Machine-learning estimates, not calculations

Compound, Theory, Remark, Work of separation [J/m²]
HoTe(100)/ErSb(100) junction, ML-predicted r2SCAN+rVV10, -, 1.43
Ba4Ta2O9(0001)/4H SiC(10-10) junction, ML-predicted r2SCAN+rVV10, -, 0.9
Imma Zn2SnO4(010) [spinel (110)] on Pmmn CrSBr(001), ML-predicted r2SCAN+rVV10, -, 0.33
WSi2(101)/Pd2Si(0001) junction, ML-predicted r2SCAN+rVV10, -, 3.16
P63/mmc Ru(10-11) on R3c LiTaO3(11-20), ML-predicted r2SCAN+rVV10, this method failed a lab check: work of separation, 1.79
NaNO3(10-11)/BeSe(110) junction, ML-predicted r2SCAN+rVV10, -, 0.19
Mg(0001)/La4Ti3O12(01-12) junction, ML-predicted r2SCAN+rVV10, this method failed a lab check: work of separation, 1.12
hexagonal ZnS(0001)A [4H polytype]/BaF2(111) junction, ML-predicted r2SCAN+rVV10, -, 0.55
BaSe3(100)/GaGeTe(0001) junction, ML-predicted r2SCAN+rVV10, -, 0.29
Pd2Ge(10-10)/TiH2(101) junction, ML-predicted r2SCAN+rVV10, -, 2.15
Ni2Si(101)/SnS(100) junction, ML-predicted r2SCAN+rVV10, this method failed a lab check: work of separation, 1.12
Bi2TeO6(110)/MgH2(101) junction, ML-predicted r2SCAN+rVV10, -, 1.44
TaB(010)/CaMg2N2(10-11) junction, ML-predicted r2SCAN+rVV10, this method failed a lab check: work of separation, 1.85
V(110) on top of YSi(111), ML-predicted r2SCAN+rVV10, "this method has passed no lab check, and failed one on pairs that react", 3.02
ScSe(100)/body-centered cubic W(100) junction, ML-predicted r2SCAN+rVV10, -, 2.55
P63/mmc La(0001) on Pm-3m PbTiO3(100), ML-predicted r2SCAN+rVV10, this method failed a lab check: work of separation, 2.83
Ca2V2O7(101)/MgSiN2(010) junction, ML-predicted r2SCAN+rVV10, -, 1.53
PdSb2(111)/MgPd(111) junction, ML-predicted r2SCAN+rVV10, -, 2.97
Fm-3m TbAs(100) on Cmcm CrB(010), ML-predicted r2SCAN+rVV10, -, 3.07
Ag(111)/Cd(10-10) junction, ML-predicted r2SCAN+rVV10, -, 1.76
Cr(110)/PdHg(111) junction, ML-predicted r2SCAN+rVV10, -, 3.31
KYS2(0001)/RbNdSe2(10-14) junction, ML-predicted r2SCAN+rVV10, -, 0.36
Ge(100)/Zn2SiO4(11-20) junction, ML-predicted r2SCAN+rVV10, -, 1.35
PtCoO2(0001)/Fe4N(110) junction, ML-predicted r2SCAN+rVV10, -, 5.84
NdZn(110)/RbAlF4(001) junction, ML-predicted r2SCAN+rVV10, this method failed a lab check: work of separation, 0.23
TaN(10-11) [P-62m]/cubic GaN(110) junction, ML-predicted r2SCAN+rVV10, this method failed a lab check: work of separation, 2
Ca2ZnN2(001)/BeTe(100) junction, ML-predicted r2SCAN+rVV10, -, 1.59
Ru5Si3(110)/NbIr3(110) junction, ML-predicted r2SCAN+rVV10, -, 5.74
hexagonal C(0001)/Ag5SbS4(110) junction, ML-predicted r2SCAN+rVV10, this method failed a lab check: work of separation, 0.3
TbHg(110)/ZrSiS(001) junction, ML-predicted r2SCAN+rVV10, -, 1.54
AcH2(111)/LuMg(100) junction, ML-predicted r2SCAN+rVV10, -, 1.7
LuRh2(100)/TiGa3(112) junction, ML-predicted r2SCAN+rVV10, -, 3.79